Estimates, from a fitted model

Columns: ML-estimated longitudinal velocity [km/s]; ML-estimated thermal conductivity λ [W/(m K)]; ML-estimated formation enthalpy [eV/at.]; ML-estimated hardness H [gigapascals]; ML-estimated volume per atom [Å^3]
Mg0.0768Al1.99Zn0.74Cd0.0032Fe0.18O4 (Fd-3m) = 8.8 7.6 -3.05 13.7 9.52
K8Zn11.18Cu6.82Sb28 (Pm-3n, cubic) = 3.37 8.9 -0.25 2.29 27.4
ZrBiI7 = 2.05 0.495 -0.72 0.86 42.2
ZrIrIn0.06Sb0.94 = 4.74 7.1 -1.00 8.2 20.6
Mn2GeRu = 4.97 8.0 -0.25 5.7 13.31
InSnTe3 = 2.66 0.56 -0.28 1.10 32.9
Cd0.94Co0.06F2 = 4.77 2.87 -2.41 1.75 13.10
Ni4Sb3.81Sn8.19 = 4.09 36.5 -0.22 3.25 21.9
GeZn4S8 = 4.80 2.28 -0.73 3.62 20.5
Ba3HN = 2.66 3.77 -0.57 1.73 33.6
Zr2Co3.2Ni0.8P3 = 6.7 4.36 -0.99 10.8 12.92
Ni0.99Pd0.01 = 5.9 168 -0.01 1.09 10.97
OSe = 2.92 3.74 -0.55 1.63 18.76
Li2Sc2TiSO9 = 7.2 2.15 -2.90 5.6 11.13
YSiRu = 5.5 12.7 -0.85 8.1 18.34
Hf3Pt = 3.64 7.5 -0.68 5.7 19.81
Ag3SnSb3S7 = 3.24 0.418 -0.29 1.09 23.0
FeSiS3 = 4.80 2.99 -0.76 3.11 19.03
Zn0.15Mg2.85Sb2 = 3.89 1.50 -0.48 0.75 26.2
Na2Te0.75S0.25O4 = 4.88 1.82 -1.79 2.32 13.08
Cr2AlN (P63/mmc, hexagonal) = 7.4 11.4 -0.52 6.1 11.19
Ca3Li3AlAs4 = 5.2 2.62 -1.05 4.61 21.5
YbBeSiP3 = 5.9 5.9 -0.75 7.9 18.13
Li2Ga2CoCl10 = 3.37 1.36 -1.50 1.28 23.6